the Sb3Ru–a-ZrO2 interface was studied in ML-DFT (r2SCAN) (remark: a learned potential made the glass; this method failed a lab check), where its effective work function equals 4.69 eV.
Within ML-DFT (r2SCAN), amorphous As51Al32Y17 oxynitride with 33% N (remark: a learned potential made the glass) is found to have a formation energy of -2.06 eV/atom.
Within ML-DFT (r2SCAN), the crystalline BeTiC2–a-ZrO2 interface (remark: a learned potential made the glass; this method failed a lab check) is found to have an effective work function of 3.84 eV.
a cubic SrTl(110)/orthorhombic ScAlN2(010) [wurtzite (10-10)] stack was studied in ML-r²SCAN+rVV10 with HSE06 band edges (remark: this method failed a lab check), where its electron barrier equals 2.09 eV.
Within ML-DFT (r2SCAN), the HfMo2/SiGe(001) metal-semiconductor junction is found to have an interface energy of 0.27 J/m².
Within ML-hybrid DFT (HSE06), Ca3Al2Hf2SnO12 (I4_122) is found to have a predicted band gap of 5.70 eV.
the Sr2Nb6ZnO18(2 1 0) surface (Pnma) was studied in ML-DFT (r2SCAN), where its surface energy equals 0.96 J/m2.
CaMg3TiN4 (Pm) was studied in ML-hybrid DFT (HSE06), where its electronic permittivity equals 5.14.
Within ML-r²SCAN with HSE06's shift, Nb0.79Ba0.1Hf0.07Ge0.04O2.29 glass (remark: a learned potential made the glass; this method failed a lab check) is found to have a predicted Tauc gap of 4.24 eV.
Within ML-DFT (r2SCAN), Hf3VC3 (Cmcm) is found to have a plasma energy in r2SCAN of 2.89 eV.
Within ML-r²SCAN+rVV10, Zr0.36La0.29Mg0.19Hf0.16O1.67 glass (remark: a learned potential made the glass) is found to have a formation energy of -3.60 eV/atom.
Zr2V4Sr3C3 (C2/c) was studied in ML-DFT (r2SCAN), where its predicted band gap equals 0.00 eV.
Within ML-DFT (r2SCAN), the NaYSi2O6(0 0 1) surface (C2/c) (from the bulk band edges) is found to have an ionization energy of 7.09 eV.
AsOF (I4_1/acd) was studied in ML-hybrid DFT (HSE06), where its electronic permittivity equals 2.71.
Ta0.8La0.09W0.08Bi0.03O2.42 glass was studied in ML-r²SCAN with HSE06's shift (remark: a learned potential made the glass; this method failed a lab check), where its predicted Tauc gap equals 4.43 eV.
Rb3TeS2 (P-62m) was studied in ML-r²SCAN+rVV10, where its bulk modulus equals 16.6 GPa.
Within ML-DFT (r2SCAN), Al4As3N (P-43m) is found to have a mean linear thermal expansion at 300 K of 4.9 ppm/K.
Within ML-DFT (r2SCAN), KBiO(SO4) (P2_1/c) is found to have a mean electron mass of 1.34 m_e.
Within ML-r²SCAN+rVV10, a film of orthorhombic SrCaSi(001) on GaSe(0001) [P-6m2] (remark: this method failed a lab check) is found to have a work of separation of 0.46 J/m².
Within ML-r²SCAN+rVV10, C5Li4O2N2 (P2_1/m) is found to have a mean electron mass of 2.43 m_e.
Within ML-r²SCAN+rVV10, a film of rhombohedral CdCl2(0001) on orthorhombic Ca2SiO4(100) (remark: this method failed a lab check) is found to have a work of separation of 0.27 J/m².
Within ML-r²SCAN+rVV10 with HSE06 band edges, N_S in aluminium thiophosphate (AlPS4) (P-42c) (in the growth regime where the defect forms most readily) (remark: further charges may be stable) is found to have a formation energy with Fermi level in mid gap of 2.02 eV.
BaCu3Zr4O12 (Im-3) was studied in ML-DFT (r2SCAN), where its mean electron mass equals 5.1 m_e.
ZrSnSe4 (Cmc2_1) was studied in ML-DFT (r2SCAN), where its mean linear thermal expansion at 300 K equals 12.4 ppm/K.